ML estimates for known or invented materials (not first-principles results).

Calculations on a native Se interstitial in Be2H2Se (I-42d, no. 122) (defect formation energy minimized over growth conditions) with ML-r²SCAN+rVV10 with HSE06 band edges (remark: further charges may be stable) yield a ΔH_f (E_F = E_VBM + E_g/2) of 4.1 eV. With ML-r²SCAN+rVV10, we obtain for the (10-14) HfO3Zn surface (R-3c, no. 167) a VBM depth below vacuum of 6.7 eV.